# ML estimates for possibly hypothetical materials (not first-principles results)

When amorphous B44Sr36Si20 oxide is calculated with ML-r2SCAN with HSE06's shift (remark: a learned potential made the glass; this method failed a lab check), the predicted Tauc gap is 6.41 eV.
We ran ML-r2SCAN with HSE06's shift on a-Ta2O5-SiO2-HfO2 (molar ratio 34.2:49.7:16.1) (remark: a learned potential made the glass; this method failed a lab check) and found that its predicted Tauc gap is 5.01 eV.
When a-Si0.76Y0.24O1.74N0.09 is calculated with ML-r2SCAN with HSE06's shift (remark: a learned potential made the glass; this method failed a lab check), the predicted Tauc gap is 6.07 eV.
When a-SiO2-CaO-B2O3 (molar ratio 64.5:26.2:9.3) is calculated with ML-r2SCAN with HSE06's shift (remark: a learned potential made the glass; this method failed a lab check), the predicted Tauc gap is 6.84 eV.
When a-Si35S35Ag18Co12 is calculated with ML-r2SCAN with HSE06's shift (remark: a learned potential made the glass; this method failed a lab check), the predicted Tauc gap is 1.42 eV.
We ran ML-r2SCAN with HSE06's shift on a-Se51S26As18Ta5 (remark: a learned potential made the glass; this method failed a lab check) and found that its predicted Tauc gap is 1.61 eV.
We ran ML-r2SCAN with HSE06's shift on a-Hf0.89Mg0.11O1.45N0.3 (remark: a learned potential made the glass; this method failed a lab check) and found that its predicted Tauc gap is 4.09 eV.
When a-ZrO2-WO3 (molar ratio 62:38) is calculated with ML-r2SCAN with HSE06's shift (remark: a learned potential made the glass; this method failed a lab check), the predicted Tauc gap is 4.19 eV.
We ran ML-r2SCAN with HSE06's shift on a-SiO2-HfO2-Nb2O5-Ga2O3 (molar ratio 57:31.3:7.3:4.5) (remark: a learned potential made the glass; this method failed a lab check) and found that its predicted Tauc gap is 4.70 eV.
We ran ML-r2SCAN with HSE06's shift on a-Zn31S28Se26Si15 (remark: a learned potential made the glass; this method failed a lab check) and found that its predicted Tauc gap is 2.49 eV.
When amorphous Al76Mg15Si9 oxide is calculated with ML-r2SCAN with HSE06's shift (remark: a learned potential made the glass; this method failed a lab check), the predicted Tauc gap is 5.45 eV.
When amorphous Si48Sc45Mo7 oxynitride with 46% N is calculated with ML-r2SCAN with HSE06's shift (remark: a learned potential made the glass; this method failed a lab check), the predicted Tauc gap is 3.74 eV.
When amorphous Al47W24Zn20La9 oxynitride with 7% N is calculated with ML-r2SCAN with HSE06's shift (remark: a learned potential made the glass; this method failed a lab check), the predicted Tauc gap is 4.16 eV.
When amorphous Nb76Sr16C8 oxide is calculated with ML-r2SCAN with HSE06's shift (remark: a learned potential made the glass; this method failed a lab check), the predicted Tauc gap is 4.26 eV.
We ran ML-r2SCAN with HSE06's shift on amorphous Hf68Si23Al9 oxynitride with 18% N (remark: a learned potential made the glass; this method failed a lab check) and found that its predicted Tauc gap is 4.36 eV.
We ran ML-r2SCAN with HSE06's shift on a-Si43P41Se16 (remark: a learned potential made the glass; this method failed a lab check) and found that its predicted Tauc gap is 1.60 eV.